Estimated by a model fitted to DFT

At the ML-r2SCAN+rVV10 level, HoTl(110) on RbLaS₂(10-14) (remark: this method failed a lab check: work of separation) shows a work of separation of 0.82 J/m².
According to ML-r2SCAN+rVV10, ThRh₃(100) on ZnAl₂O₄(100) (remark: this method failed a lab check: work of separation) has a work of separation of 2.55 J/m².
According to ML-r2SCAN+rVV10, Fm-3m Ca(111) on Fm-3m Ni(110) has a work of separation of 3.15 J/m².
At the ML-r2SCAN+rVV10 level, TiAl(001) on SrPd₂(111) shows a work of separation of 2.57 J/m².
At the ML-r2SCAN+rVV10 level, CoGa(110) on Ag(111) shows a work of separation of 2.37 J/m².
At the ML-r2SCAN+rVV10 level, CdCl₂(0001) on NaF(100) shows a work of separation of 0.21 J/m².
According to ML-r2SCAN+rVV10, Sr₃BiN(110) on Sc₂Si₂O₇(010) has a work of separation of 1.61 J/m².
At the ML-r2SCAN+rVV10 level, Pm-3m ZrIr3(100) on Im-3m W(100) shows a work of separation of 6.16 J/m².
At the ML-r2SCAN+rVV10 level, a film of Cu₃Au(111) on Ta₂Si(101) (CuAl2 structure) (remark: this method has passed no lab check, and failed one on pairs that react) shows a work of separation of 3.54 J/m².
At the ML-r2SCAN+rVV10 level, P-6m2 WC(10-11) on Pnnm FeSe2(001) (remark: this method failed a lab check: work of separation) shows a work of separation of 2.87 J/m².
According to ML-r2SCAN+rVV10, InAs(110) on BaZrO₃(100) has a work of separation of 0.68 J/m².
At the ML-r2SCAN+rVV10 level, R-3m NaRhO2(0001) on P63/mmc K3Sb(10-10) shows a work of separation of 1 J/m².
At the ML-r2SCAN+rVV10 level, a film of CuPd(110) on InTaO₄(010) (wolframite structure) (remark: this method failed a lab check: a work of adhesion's change between two substrates) shows a work of separation of 1.51 J/m².
According to ML-r2SCAN+rVV10, PtCoO₂(01-12) on PrH₂(110) has a work of separation of 2.34 J/m².
At the ML-r2SCAN+rVV10 level, PtCoO₂(11-20) on TiRe(100) shows a work of separation of 4.23 J/m².
At the ML-r2SCAN+rVV10 level, NbAu₂(11-20) on Ba₄Sb₂O(001) (remark: this method failed a lab check: work of separation) shows a work of separation of 1.45 J/m².